Machine-learning estimates

compound; symmetry; functional; formation energy from the elements [eV per atom]
Li₄ZrRuO₆; C2; ML-r²SCAN0; -2.37